These notes report only estimates from a machine-learned model of what the named methods would give, not calculations or measurements. Some random noise has been added.

Next is substitutional beryllium at the Tl/SiGe (110) interface (remark: an idealized interface), where ML-predicted r2SCAN puts the best-site segregation energy (interface minus semiconductor interior) at -0.72 eV.
ML-predicted r2SCAN | a substitutional tin atom located at the Ge (001)/amorphous PrYO3 boundary (remark: an idealized interface; a learned potential made the glass) | minimum segregation energy (interface minus semiconductor interior, at the most favourable site) | about 0.1 eV
The value we adopt for the ML-predicted r2SCAN segregation energy (dopant energy at the best interface site minus that inside the semiconductor) of nitrogen on the Ge sublattice at the junction of NbSi2 and Ge (110) (remark: an idealized interface) is -2.41 eV.
Entry for a single nickel interstitial placed at the ZrSi2-on-Ge (111) interface (remark: an idealized interface): ML-predicted r2SCAN segregation energy (negative when the best interface site is more stable than a site inside the semiconductor) = about -1.7 eV.
Checked the ML-predicted r2SCAN interfacial segregation energy for tantalum at an interstitial site at the boundary between Ge (111) and a film of Yb (remark: an idealized interface) and got -2.0 eV.
According to ML-predicted r2SCAN, the dopant segregation energy for one bismuth atom in place of a host Ge atom at an interface site in the VSi2/Ge (110) stack (remark: an idealized interface) equals -1.66 eV.
This section concerns substitutional silicon on the Ge site at the interface of Ge (001) with an overlayer of amorphous Ga2O3 (remark: an idealized interface; a learned potential made the glass), whose segregation energy per atom (most stable interface position minus a position inside the semiconductor) in ML-predicted r2SCAN is about -1.7 eV.
[ML-predicted r2SCAN] The segregation energy (minimum dopant energy over interface sites minus its energy within the semiconductor) for an interstitial lithium atom at the junction of YSi and SiGe (110) (remark: an idealized interface) is 0.13 eV.
This section concerns an interface between LaGe (relaxed from COD 7222537) and Ge (110) containing zinc occupying one Ge site (remark: an idealized interface), whose segregation energy (final minus initial energy as the dopant leaves the semiconductor interior for the best interface site) in ML-predicted r2SCAN is -0.74 eV.
In the case of titanium at an interstitial site at the interface of Si (111) with an overlayer of Y5Ge3 (Mn5Si3 type) (remark: an idealized interface), the dopant segregation energy from ML-predicted r2SCAN is -1.2 eV.
When the VPd3 (relaxed from COD 2311010)/SiGe (001) interface with an extra chlorine atom between lattice sites (remark: an idealized interface) is treated with ML-predicted r2SCAN, the segregation energy (energy change on moving the dopant from inside the semiconductor to its most stable interface site) is -2.3 eV.
This section concerns the Ag/Ge (111) heterointerface hosting an extra platinum atom between lattice sites (remark: an idealized interface), whose bulk-to-interface transfer energy (dopant energy at the best interface site minus that in the semiconductor) in ML-predicted r2SCAN is -1.33 eV.
With the ML-predicted r2SCAN functional, the dopant segregation energy (positive if the dopant prefers the semiconductor interior to every interface site) for an interstitial platinum atom sitting between the Hf5Ge3 film and the Si (110) surface (remark: an idealized interface) works out to -3.2 eV.
ML-predicted r2SCAN segregation energy per dopant atom for a single magnesium atom replacing Si at the interface of Re (hcp) on Si (111) (remark: an idealized interface): -3.4 eV.
